Surrogate-model predictions

With ML-estimated r2SCAN, we obtain for Ni on interstitial sites in the +1 charge state in GaN (P63mc) (wurtzite) a rate-limiting migration barrier of 0.82 eV.

With estimated r2SCAN, we obtain for interstitial Nb [0] in 4H-SiC a migration barrier of 2.31 eV.

Calculations on Mg_C + V_C complex in TiC (rock-salt) with surrogate r2SCAN yield a hopping barrier for long-range diffusion of 4.58 eV.

With ML-predicted r2SCAN, we obtain for migration of interstitial P in Ge (Fd-3m) (diamond-cubic, charge -1) a long-range migration barrier of 0.62 eV.

Calculations on diffusing Br interstitials in the +1 charge state in rhombohedral YOF with ML-estimated r2SCAN yield a kinetic barrier to long-range diffusion of 1.21 eV.

With ML-estimated r2SCAN, we obtain for platinum migration by the interstitial mechanism in AlN (P63mc) (wurtzite, charge +2) an energy barrier for diffusion (excluding formation) of 1.65 eV.

With surrogate r2SCAN, we obtain for the +3 state of Ta in interstitial configuration in anatase TiO2 a migration energy of 1.84 eV.

Calculations on Co_i in charge state 0 in Y2O3 (bixbyite) with ML-estimated HSE06 yield an activation energy for migration of 0.91 eV.

Calculations on Re_int carrying total charge +2 in Al2O3 (R-3c) (corundum) with ML-r2SCAN yield a migration barrier of 3.5 eV.

Calculations on Ni atom at an interstitial site with charge +1 in LiTaO3 (R3c) (rhombohedral) with estimated r2SCAN yield an energy barrier for diffusion (excluding formation) of 1.05 eV.

Calculations on Cl hopping via vacancies in ZrO2 (P42/nmc) (tetragonal, on O's site, paired with a vacancy of O, charge +3) with estimated r2SCAN yield a diffusion barrier of 1.37 eV.

Calculations on interstitial rhenium diffusion in BeO (P63mc) (wurtzite, charge +3) with estimated r2SCAN yield an energy barrier for diffusion (excluding formation) of 2.4 eV.

With estimated r2SCAN, we obtain for As atom at an interstitial site in the -1 charge state in diamond a long-range migration barrier of 5 eV.

Calculations on S atom at an interstitial site in charge state 0 in GaSb (zinc-blende) with ML-r2SCAN yield a rate-limiting migration barrier of 0.84 eV.

Calculations on Co substituting Si and migrating via a Si vacancy in NiSi (Pnma) (orthorhombic) with ML-r2SCAN yield a rate-limiting migration barrier of 1.8 eV.

Calculations on vacancy-assisted Y on Ca sites (with V_Ca) [-1] in CaF2 (Fm-3m) (fluorite-type) with surrogate r2SCAN yield a diffusion barrier of 2.76 eV.